Approximate values: calculated results with some random noise added.

Applied to orthorhombic FeAl6 (001) deposited on α-Co2Si (001), approximate r²SCAN+rVV10 gives the ideal work of separation as about 3.57 J/m².
The short answer is that the approximate HSE06 + SOC valence-band edge of the first layer above that of the second layer for the Zn0.125Cd0.8125Mg0.0625Se/CdSe heterojunction (substrate: GaSb(001)) is about 0.2 eV.
The predicted ΔE relative to the closest pair (lowest found, q = 0, d = 5.68 Å) for the Bi_{Ge}-Al_{Ge} complex in diamond-cubic germanium (Fd-3m), using approximate DFT (r2SCAN), is 0.30 eV.
When interstitial H diffusion in gallium antimonide (GaSb) (F-43m, zinc-blende, q=-1) is treated with approximate DFT (r2SCAN), the migration barrier for 3D percolation is about 0.76 eV.
Note that the approximate hybrid DFT (HSE06) metastable (−1/−2) double acceptor level above the valence band for the Si_{Zr}-Ge_{Zr} complex in monoclinic zirconia is about 2.9 eV.
For diffusion of the W_{Ta}-V_{Ta} complex in tantalum (Ta) (Im-3m, bcc), the approximate DFT (r2SCAN) solute–vacancy binding energy Eb (Eb > 0 for attraction) is 0.16 eV.
We report the approximate hybrid DFT (HSE06) pairing energy (Fermi energy at the conduction band edge, energy released on pairing) for the Te_{As}-Cu_{Ga} complex in ZB gallium arsenide as about 1.40 eV.
In the case of interstitial K diffusion in indium oxide (In2O3) (Ia-3, bixbyite, q=+1), the migration barrier for 3D percolation from approximate DFT (r2SCAN) is about 1.60 eV.
Within the approximate hybrid DFT (HSE06) approximation, the maximum E_saddle among steps that move the dopant for diffusion of the F_{O}-V_{O} complex in zinc oxide (ZnO) (P63mc, wurtzite, q=+1) takes the value about 3.00 eV.
Going by approximate r²SCAN with HSE06 band edges, the Schottky barrier to the conduction band for the VCoSi/6H-SiC (000-1) interface (remark: this method failed its lab check) should be 0.80 eV.
The pairing energy (Sr_{Hf}^+2 + Ti_{Hf}^0 -> (Sr_{Hf}–Ti_{Hf})^+2, energy released on pairing) obtained with approximate hybrid DFT (HSE06) for the Ti_{Hf}-Sr_{Hf} complex in ferroelectric orthorhombic hafnium oxide (remark: the host may rearrange around Sr_Hf–Ti_Hf(+2); the host may rearrange around Sr_Hf(+2)) is 0.66 eV.
When K0.5Ag0.5NbO3/LaAlO3 on NdGaO3(001) is treated with approximate dielectric-dependent hybrid + SOC, the valence-band edge of the first layer above that of the second layer is about 0.60 eV.
Using approximate PBE0, we find that the pairing energy (C_{O}^+3 + V_{O}^+2 -> (C_{O}–V_{O})^+5, energy released on pairing) for the V_{O}-C_{O} complex in corundum (alumina) (remark: C_O–v_O(+5) can rearrange into a lower defect; C_O–v_O(+5) may not be converged) is -1.45 eV.
With the approximate r²SCAN+rVV10 with HSE06 band edges functional, the conduction-band edge of the top layer above that of the bottom layer for the 2D heterostructure SnS2/PbI2 works out to about -0.6 eV.
In the case of the CdSSe (Se fraction 0.8125)/InPSb (Sb fraction 0.125) heterojunction (substrate: InP0.875Sb0.125(110)) (remark: this method failed a lab check: barrier for electrons), the conduction-band edge of the second layer above that of the first layer from approximate HSE06 + SOC is about 0.0 eV.
Our approximate r²SCAN+rVV10 with HSE06 band edges estimate of the Schottky barrier to the conduction band for an orthorhombic Cu3Sn (001)/orthorhombic SrBi2Ta2O9 (110) Schottky contact (remark: this method failed a lab check: a barrier's change between two metals on one substrate) is about 1.00 eV.
For the F_{i}-C_{Si} complex in zincblende SiGe (compositionally ordered alloy) (remark: C_Si–F_i(+1) can rearrange into a lower defect; C_Si–F_i(-1) can rearrange into a lower defect), approximate hybrid DFT (HSE06) gives the (+1/−1) transition level above the valence band as 0.97 eV.
What does approximate hybrid DFT (HSE06) give for the migration barrier for 3D percolation of S migration by the interstitial mechanism in InP (F-43m, zinc-blende, charge 0)? about 0.93 eV.
